Learned estimates of DFT results for possibly hypothetical materials (not simulated directly):

[ML-r²SCAN+rVV10 with HSE06 band edges] I4/m Ga2Te5(121)/P4/mbm RbAlF4(001) interface: valence band offset ΔE_v (positive if lower in the substrate) = 2.07 eV
[ML-r²SCAN+rVV10 with HSE06 band edges] I4/mmm Ba2ZrO4(001) on Fm-3m CaS(100): valence band offset ΔE_v (positive if lower in the substrate) = -1.28 eV
[ML-r²SCAN+rVV10 with HSE06 band edges] Fm-3m SrF2(110)/P63mc CdSe(10-10) interface: valence band offset ΔE_v (positive if lower in the substrate) = -3.91 eV
[ML-r²SCAN+rVV10 with HSE06 band edges] Fm-3m NaI(100)/F-43m AlAs(110) interface: valence band offset ΔE_v (positive if lower in the substrate) = -1.30 eV
[ML-r²SCAN+rVV10 with HSE06 band edges] F-43m ZnS(100)/P-3m1 Ge2Sb2Te5(0001) interface: valence band offset ΔE_v (positive if lower in the substrate) = -0.69 eV
[ML-r²SCAN+rVV10 with HSE06 band edges] P-3m1 CaO2H2(0001)/F-43m CdSe(110) interface: valence band offset ΔE_v (positive if lower in the substrate) = -0.49 eV
[ML-r²SCAN+rVV10 with HSE06 band edges] C2/m HgCdO2(100)/Cmcm BaCu4S3(011) interface: valence band offset ΔE_v (positive if lower in the substrate) = -1.47 eV
[ML-r²SCAN+rVV10 with HSE06 band edges] P-3m1 CaMg2Sb2(0001)/Fd-3m Si(110) interface: valence band offset ΔE_v (positive if lower in the substrate) = 0.12 eV